# ML estimates

SrPt4 in I4/mmm, No. 139, (301) face by ML-r2SCAN => adsorption energy of O by r2SCAN 0.37 eV